{"formula": "Li4Ca3(VO4)3Cl", "sg": "P-43n", "xc": "ML-r2SCAN meta-GGA", "formation energy from the elements [eV atom⁻¹]": -2.8}
{"formula": "Cu6SnWS8", "sg": "P-4m2", "xc": "ML-r2SCAN meta-GGA", "formation energy from the elements [eV atom⁻¹]": -0.5}
{"formula": "P8H6BrNS2", "sg": "P2_1/c", "xc": "ML-r2SCAN+rVV10", "formation energy from the elements [eV atom⁻¹]": -0.2}
{"formula": "Cd2SeTe", "sg": "P3m1", "xc": "ML-r2SCAN meta-GGA", "formation energy from the elements [eV atom⁻¹]": -0.7}